formula  symmetry  method  predicted E_onset − Eg [eV]
barium metaniobate (BaNb₂O₆)  I4₁cd  ML-r2SCAN shifted to the HSE06 gap  0.942
Rb₃Sr₂NpO₆  C2/m  ML-r2SCAN shifted to the HSE06 gap  0.295
magnesium ditantalate (MgTa₂O₆)  C2/m  ML-r2SCAN shifted to the HSE06 gap  0.255
BaMn(SO₄)₂  C2/m  ML-r2SCAN shifted to the HSE06 gap  0.788
AgAuGa₂Se₄  I-4  ML-r2SCAN shifted to the HSE06 gap  0.083
C28H20Cl6FeN4  P-1  ML-r2SCAN+rVV10 shifted to the HSE06 gap  0.161
HPO₃  P2₁/c  ML-r2SCAN+rVV10 shifted to the HSE06 gap  0.664
Tl₂Hf(AlO₄)₂  P-3  ML-r2SCAN shifted to the HSE06 gap  0.410
Sr₃Cd₃Si₄O₁₄  P1  ML-r2SCAN shifted to the HSE06 gap  0.598
SrCd₃Se₄  P-43m  ML-r2SCAN+rVV10 shifted to the HSE06 gap  0.072
InScN₂  Pna2₁  ML-r2SCAN shifted to the HSE06 gap  0.173
Gd3Cr9W4O24  P-1  ML-r2SCAN+U shifted to the HSE06 gap  0.118
Pb₄Al₆O₁₃  Immm  ML-r2SCAN shifted to the HSE06 gap  0.395
tantalum oxide trifluoride (TaOF₃)  Aem2  ML-r2SCAN+rVV10 shifted to the HSE06 gap  0.401
C₁₉H₁₃ClO₂  P2₁  ML-r2SCAN+rVV10 shifted to the HSE06 gap  0.045
BiScCl₆  C2  ML-r2SCAN shifted to the HSE06 gap + spin-orbit coupling  0.031
C₂₈H₂₀Cl₆BeN₄  P-1  ML-r2SCAN+rVV10 shifted to the HSE06 gap  0.062
vanadyl trifluoride (VOF₃)  P2₁/c  ML-r2SCAN+U shifted to the HSE06 gap  0.043
Ac₂PH₃  C2/m  ML-r2SCAN shifted to the HSE06 gap  0.229
LaBi₂Cl₃F₆  R3m  ML-r2SCAN+rVV10 shifted to the HSE06 gap  0.179
Ca₂Cr₂F₁₁  R3  ML-r2SCAN+U shifted to the HSE06 gap  0.056
K2SrZnF6  Pbca  ML-r2SCAN shifted to the HSE06 gap  1.148
Pt₂CeS₆  P4₂/nmc  ML-r2SCAN+rVV10 shifted to the HSE06 gap  0.165
Sc₂H₂FCl₃  P3m1  ML-r2SCAN+rVV10 shifted to the HSE06 gap  0.113
LaNb₂BiS₈  P6₃/mmc  ML-r2SCAN+rVV10 shifted to the HSE06 gap  0.336
BH6N2OF  P21/c  ML-r2SCAN+rVV10 shifted to the HSE06 gap  0.373
CsRbGeBr4  I-42d  ML-r2SCAN+U+rVV10 shifted to the HSE06 gap  0.000
P15S2  P21/c  ML-r2SCAN+rVV10 shifted to the HSE06 gap  0.258
Cs₆Zn₃Cr₂Br₆Cl₁₈  P2/c  ML-r2SCAN+U+rVV10 shifted to the HSE06 gap  0.057
InTiCl₃  C2/m  ML-r2SCAN+U+rVV10 shifted to the HSE06 gap  0.140
C₄H₁₀N₃O₅As  P-1  ML-r2SCAN+rVV10 shifted to the HSE06 gap  0.073
CaInF₅  Immm  ML-r2SCAN shifted to the HSE06 gap  0.509